According to ML-r2SCAN, the monoclinic S$_3$ZnAg$_2$(100) surface [C2/m, No. 12] has an adsorption energy of NH3 by r2SCAN of -0.7 eV. According to ML-HSE06, tetragonal Li$_2$HgZnI$_4$ [I$\bar{4}$2m, No. 121] has an estimated band gap of 3.2 eV. According to ML-HSE06 + spin-orbit coupling, Si/In0.125Ga0.875As0.875P0.125 on GaAs(110) (remark: this method failed a lab check) has a hole barrier from the first layer into the second of -0.1 eV. According to ML-HSE06, on the structure from r2SCAN, hexagonal PO$_2$F [P6$_3$/m, No. 176] has an electronic permittivity in HSE06 of 2.1.